Predictions of a model fitted to DFT for known or invented materials (not first-principles results).

amorphous W–Mo–Au–Y (51 at.% W, 41 at.% Mo, 5 at.% Au and 3 at.% Y) was studied in ML-r2SCAN (remark: a learned potential made the glass; the modulus is about 15% above a fully relaxed glass's), where its E equals 177 GPa. Ta₂AlC(0001) on KF(100) was studied in ML-r2SCAN+rVV10 with HSE06 band edges (remark: this method failed a lab check), where its n-type barrier height equals 1.68 eV. Within ML-HSE06 with spin–orbit coupling, Al0.1875Ga0.8125As/In0.3125Al0.6875As on Ge(110) (remark: this method failed a lab check) is found to have a conduction band offset of the second layer with respect to the first layer of -0.05 eV. An Alᵢ center in Al5 F28 Na9 Sr2 [Pna2₁] was studied in ML-HSE06 (remark: further charges may be stable), where its ε(-1/0) − Ev equals 8.31 eV. Cs3K2AuBi2 [C2] was studied in ML-r2SCAN+rVV10, where its estimated band-gap energy equals 0.91 eV. monolayer GeSe on Co(0001) was studied in ML-r2SCAN+rVV10, where its unrelaxed work of separation W_sep equals 2.50 J/m^2. An O_Sb center in antimony(III) iodide [R3̄] was studied in ML-r2SCAN+rVV10 with HSE06 band edges (remark: further charges may be stable), where its ε(-1/0) − Ev equals 0.78 eV. Within ML-r2SCAN+rVV10, Ac1 Al1 Te2 (101̄1) [R3̄m] is found to have an IP of 4.02 eV. Ca2 S3 Y1 (1 1 0) [Immm] was studied in ML-RPBE, where its ΔE_H (RPBE) equals 0.12 eV. A neutral Ni vacancy in MgNiP4O12 [C2/c] (Ni-rich) was studied in ML-r2SCAN, where its defect formation energy equals 6.74 eV. Within an ML model of the study of a defect (r2SCAN, against HSE06's band edges), a P_Si center in Al2 As8 Be3 Si3 [P4̄] (remark: further charges may be stable) is found to have a defect formation energy at mid-gap under the most favorable growth conditions of 1.00 eV. Within ML-r2SCAN with HSE06 band edges, a N_O center in yttrium vanadate [Cmcm] (Δμ at the growth limit of lowest defect ΔHf) (remark: further charges may be stable) is found to have an E_form (EF at midgap) of 3.45 eV. Pm-3m SrHg(100) on P42/nmc Zn3P2(001) was studied in ML-r2SCAN+rVV10 (remark: this method failed a lab check), where its work of interfacial separation equals 1.44 J/m^2. Within ML-HSE06, amorphous Ge67Sc18Ti15 oxynitride with 15% N (remark: a learned potential made the glass) is found to have an estimated band gap including tail states of 3.77 eV. Within ML-r2SCAN+rVV10, K2 Mg3 Te4 [Cm] is found to have an effective mass (holes) of 1.05 m0. Within ML-r2SCAN, Ra3Y2Al21Ir3Pt3 [Pmma] is found to have an E_f of -0.71 eV atom⁻¹.